Machine-learning estimates for real and hypothetical materials (not first-principles results)

trigonal intermetallic Na₃Nb₄Mo₂ (P3̄m1, #164)
functional: ML-r²SCAN
Debye temperature θD: 238 K

cubic intermetallic U₄CrZr₁₂ (Im3̄m, #229)
functional: ML-r²SCAN
Debye temperature θD: 244 K

trigonal RhTi₃Sb₂As₂ (P3m1, #156)
functional: ML-r²SCAN
Debye temperature θD: 343 K

monoclinic ordered TaCu₃Te₁.₅SeS₁.₅ (P2/m, #10)
functional: ML-r²SCAN
Debye temperature θD: 215 K

triclinic KAl₂PO₇ (P1̄, #2)
functional: ML-r²SCAN
Debye temperature θD: 467 K

orthorhombic intermetallic LaRhIn₂ (Cmcm, #63)
functional: ML-r²SCAN
Debye temperature θD: 209 K

LiTaTi2Te2Se4 (P3)
functional: ML-r²SCAN
Debye temperature θD: 224 K

trigonal InGeAsSe (P3m1, #156)
functional: ML-r2SCAN+rVV10
Debye temperature θD: 210 K

monoclinic AgNi₂GeAs₄ (Cm, #8)
functional: ML-r2SCAN+rVV10
Debye temperature θD: 281 K

Y2Ru4As3P (P4mm)
functional: ML-r²SCAN
Debye temperature θD: 404 K

tetragonal ZrTa₁₅V₁₂Cu₄Au (P4/mmm, #123)
functional: ML-r²SCAN
Debye temperature θD: 293 K

monoclinic intermetallic ScTi₅₀CoRu₇ (C2/m, #12)
functional: ML-r²SCAN
Debye temperature θD: 399 K

rhombohedral intermetallic W₆Mn₇ (R3̄m, #166)
functional: ML-r²SCAN
Debye temperature θD: 405 K

monoclinic intermetallic MgZnPt₃Rh₃ (P2, #3)
functional: ML-r²SCAN
Debye temperature θD: 346 K

tetragonal gallium indium nitride (GaIn₄N₄) (I4/m, #87)
functional: ML-r²SCAN
Debye temperature θD: 373 K

YPdSi (Pmmn)
functional: ML-r²SCAN
Debye temperature θD: 373 K

orthorhombic yttrium bismuth sulfide (Y₂BiS) (Amm2, #38)
functional: ML-r²SCAN
Debye temperature θD: 285 K

tetragonal calcium zirconium iron boride (CaZrFe₃B₆) (I4/mcm, #140)
functional: ML-r²SCAN
Debye temperature θD: 748 K

monoclinic Rb₃Pu₃UVS₁₀ (P2₁, #4)
functional: ML-r2SCAN+rVV10
Debye temperature θD: 214 K

tetragonal chromium boride (CrB₂) (I4₁/amd, #141)
functional: ML-r²SCAN
Debye temperature θD: 1036 K

La6MgPd5S10 (Cm)
functional: ML-r2SCAN+rVV10
Debye temperature θD: 265 K

cubic ordered Sr₀.₇₅Ca₅.₂₅B₄SN₇ (Pm3̄m, #221)
functional: ML-r²SCAN
Debye temperature θD: 538 K

Rh5NiGa4 (P4/mmm)
functional: ML-r²SCAN
Debye temperature θD: 406 K

monoclinic Hf₂Si₆SnS₁₈ (P2₁, #4)
functional: ML-r2SCAN+rVV10
Debye temperature θD: 261 K